Machine-learning estimates, not calculations

the R-3m TlBiS₂(10-11)/Pmn2₁ Cu₂MgSiS₄(110) interface was studied in ML-estimated r2SCAN+rVV10, where its ideal work of separation (W_sep) equals 0.47 J m⁻². the P6₃/mmc Zr(10-11)/Fd-3m LiGa(111) interface was studied in ML-estimated r2SCAN+rVV10, where its ideal work of separation (W_sep) equals 2.04 J m⁻². Within ML-estimated r2SCAN+rVV10, the P6₃/mmc ScTe(10-13)/P6₃/mmc MnTe(0001) interface (remark: this method failed a lab check: work of separation) is found to have an ideal work of separation (W_sep) of 1.06 J m⁻². Within ML-estimated r2SCAN+rVV10, a film of Sb(0001) on ζ-Fe2N-structured Mo₂C(110) (remark: this method has passed no lab check, and failed one on pairs that react) is found to have a separation work of 2.25 J m⁻². the P6₃/mmc Ti(0001)/Pnma Pd₃B(001) interface was studied in ML-estimated r2SCAN+rVV10, where its ideal work of separation (W_sep) equals 4.5 J m⁻². Within ML-estimated r2SCAN+rVV10, the Pm-3m YbIn(111)/I4/mcm V₅Si₃(101) interface is found to have an ideal work of separation (W_sep) of 2.89 J m⁻². P4/mmm MnPt(110) on Fm-3m K2S(110) was studied in ML-estimated r2SCAN+rVV10 (remark: this method failed a lab check: work of separation), where its ideal work of separation (W_sep) equals 0.98 J m⁻². Within ML-estimated r2SCAN+rVV10, the P6₃/mmc Hf(10-11)/Ima2 Ba₂In₂O₅(100) interface (remark: this method failed a lab check: work of separation) is found to have an ideal work of separation (W_sep) of 4.35 J m⁻². Within ML-estimated r2SCAN+rVV10, Ga(010) on SrVO3(110) (cubic perovskite structure) (remark: this method has passed no lab check, and failed one on pairs that react) is found to have a separation work of 0.99 J m⁻². the P6₃/mmc Ru(10-10)/Pm-3m RuAl(110) interface was studied in ML-estimated r2SCAN+rVV10, where its ideal work of separation (W_sep) equals 4.84 J m⁻². R-3m CdCl2(0001) on C2/c MgGeO3(11-1) was studied in ML-estimated r2SCAN+rVV10, where its ideal work of separation (W_sep) equals 0.33 J m⁻². Within ML-estimated r2SCAN+rVV10, the Cmcm NiB(111)/I4/mmm Pt₂Si(101) interface is found to have an ideal work of separation (W_sep) of 2.62 J m⁻². the Pnma NiSi(001)/P6/mmm ThNi₂(10-10) interface was studied in ML-estimated r2SCAN+rVV10, where its ideal work of separation (W_sep) equals 4.3 J m⁻². Within ML-estimated r2SCAN+rVV10, Pm-3m HfIr3(111) on P-3m1 CaMg2Sb2(0001) (remark: this method failed a lab check: work of separation) is found to have an ideal work of separation (W_sep) of 1.97 J m⁻². Within ML-estimated r2SCAN+rVV10, the R-3m SrCN₂(11-20)/Cmc2₁ SrBi₂Ta₂O₉(110) interface is found to have an ideal work of separation (W_sep) of 1.12 J m⁻². the P6₃/mmc Ta₂GaC(0001)/P-1 Nb₂Se₉(001) interface was studied in ML-estimated r2SCAN+rVV10 (remark: this method failed a lab check: work of separation), where its ideal work of separation (W_sep) equals 3.13 J m⁻². a film of Zr(0001) on anti-rutile-structured Ti₂N(101) was studied in ML-estimated r2SCAN+rVV10 (remark: this method has passed no lab check, and failed one on pairs that react), where its separation work equals 3.73 J m⁻². Within ML-estimated r2SCAN+rVV10, the Pnma ZrPtGe(001)/Pnma NiGe(101) interface is found to have an ideal work of separation (W_sep) of 3.01 J m⁻². the I-42d CuAlSe₂(110)/R3c BiFeO₃(11-20) interface was studied in ML-estimated r2SCAN+rVV10, where its ideal work of separation (W_sep) equals 1.62 J m⁻². Within ML-estimated r2SCAN+rVV10, Pm-3m HoTl(111) on Pm-3n V3Ge(110) is found to have an ideal work of separation (W_sep) of 3.29 J m⁻². a film of Ni(111) on B-ended CuAl2-structured W₂B(001) was studied in ML-estimated r2SCAN+rVV10 (remark: this method has passed no lab check, and failed one on pairs that react), where its separation work equals 4.66 J m⁻². a film of Rh(001) on Ti-ended 211 MAX-structured Ti₂AlC(0001) was studied in ML-estimated r2SCAN+rVV10 (remark: this method has passed no lab check, and failed one on pairs that react), where its separation work equals 6.51 J m⁻². Within ML-estimated r2SCAN+rVV10, the Fd-3m LaRu₂(100)/F-43m CuI(100) interface (remark: this method failed a lab check: work of separation) is found to have an ideal work of separation (W_sep) of 1.71 J m⁻². Within ML-estimated r2SCAN+rVV10, Pnma TiB(101) on P63/mmc Lu(0001) is found to have an ideal work of separation (W_sep) of 3.59 J m⁻². the Pm-3n Nb₃Au(111)/R-3m YOF(0001) interface was studied in ML-estimated r2SCAN+rVV10 (remark: this method failed a lab check: work of separation), where its ideal work of separation (W_sep) equals 1.03 J m⁻². the P6₃/mmc Lu(10-11)/I-42m Cu₂ZnGeSe₄(101) interface was studied in ML-estimated r2SCAN+rVV10 (remark: this method failed a lab check: work of separation), where its ideal work of separation (W_sep) equals 3.23 J m⁻². the P4₂/mnm MoO₂(001)/R-3c Al₂O₃(01-12) interface was studied in ML-estimated r2SCAN+rVV10 (remark: this method failed a lab check: work of separation), where its ideal work of separation (W_sep) equals 2.83 J m⁻². Within ML-estimated r2SCAN+rVV10, the Fm-3m PaN(111)/P6₃/mmc Tl(10-11) interface is found to have an ideal work of separation (W_sep) of 2.13 J m⁻². the Pm-3m ThRh₃(110)/R-3 CaSnO₃(01-12) interface was studied in ML-estimated r2SCAN+rVV10 (remark: this method failed a lab check: work of separation), where its ideal work of separation (W_sep) equals 2.27 J m⁻². the P6₃/mmc WS₂(0001)/F-43m AlAs(111)A interface was studied in ML-estimated r2SCAN+rVV10, where its ideal work of separation (W_sep) equals 0.35 J m⁻². the Fd-3m LaPt₂(110)/Cmcm ScSi(010) interface was studied in ML-estimated r2SCAN+rVV10, where its ideal work of separation (W_sep) equals 3.05 J m⁻². the Fm-3m HfN(100)/Fm-3m LiCl(100) interface was studied in ML-estimated r2SCAN+rVV10 (remark: this method failed a lab check: work of separation), where its ideal work of separation (W_sep) equals 0.62 J m⁻².